Estimated by a model fitted to DFT

[ML-r²SCAN+rVV10] ScSb(100) (Fm-3m)/SrTl(111) (Pm-3m) stack: work per unit area to separate the interface into two free surfaces = 1.04 J/m^2
[ML-r²SCAN+rVV10] Pt(100) (Fm-3m)/Mg2Ge(110) (Fm-3m) stack (remark: this method failed a lab check: work of separation): work per unit area to separate the interface into two free surfaces = 3.94 J/m^2